ML-DFT (r2SCAN) predicts that LaPtAs (space group P4/nmm) has a bulk modulus B of 104 GPa.